ML estimates (not calculations).

- Sb2Se2S (Pnma): ML-r2SCAN+rVV10 directionally averaged lattice thermal conductivity κl at 300 K for a monoisotopic composition (Peierls–Boltzmann equation, r2SCAN) 1.13 W/m·K
- BaNi5 intermetallic (Immm): ML-DFT (r2SCAN) E_form 0.12 eV atom⁻¹
- Rb2NpSnSe4 (rubidium neptunium tin selenide) (P2/m): ML-r2SCAN+rVV10 effective mass of a hole (m*h) 0.78 m_e
- MgTiSi2 (Pmmn): ML-DFT (r2SCAN) estimated band gap Eg 0.00 eV
- Sr2Nb2O7 (strontium niobium oxide) (C2/m), (110) facet: ML-DFT (r2SCAN) VBM depth below vacuum 6.37 eV
- ZrRu on top of 3C-SiC(001): ML-r2SCAN with HSE06 band edges (remark: this method failed a lab check) Ec − EF at the interface 0.43 eV
- Ti3RhPt (P21/m): ML-DFT (r2SCAN) estimated band gap Eg 0.00 eV
- a-Ge0.5Si0.5S1.22N0.52/Si3Ge insulator-semiconductor interface: ML-r2SCAN with hybrid band edges (remark: a learned potential made the glass; this method failed a lab check) electron injection barrier 1.54 eV
- BaTiPt3 (I4mm), (105) surface: ML-DFT (r2SCAN) γ_surf 1.06 J/m2
- V4Pd2C3 (R-3m), (02-21) surface: ML-DFT (r2SCAN) electron work function 4.27 eV
- cubic perovskite NaSbO3, temperature: 300: ML-DFT (r2SCAN) directionally averaged lattice thermal conductivity κl at 300 K for a monoisotopic composition (Peierls–Boltzmann equation, r2SCAN) 7.1 W/m·K
- C21H15NO8 (P1), (1-11) facet, from the bulk band edges: ML-hybrid DFT (HSE06) VBM depth below vacuum 6.42 eV
- a-Ge0.32Hf0.32Zr0.24Sr0.12O1.88: ML-r2SCAN+rVV10 (remark: a learned potential made the glass) formation energy relative to the pure elements -3.03 eV atom⁻¹
- Ta4NbC5 (tantalum niobium carbide) (I4/mmm), neutral C vacancy, at the C-rich extreme: ML-DFT (r2SCAN) defect formation energy 0.10 eV
- Cu2MgTiS4 (copper magnesium titanium sulfide) (I-4): ML-DFT (r2SCAN) effective mass of a hole (m*h) 2.35 m_e
- β-Al0.75Ga1.25O3/β-Al1.25Ga0.75O3 on β-Al0.75In0.5Ga0.75O3(001): an ML model of a dielectric-dependent hybrid + SOC (remark: this method failed a lab check) conduction band discontinuity ΔEc (positive if higher in β-Al1.25Ga0.75O3) 0.45 eV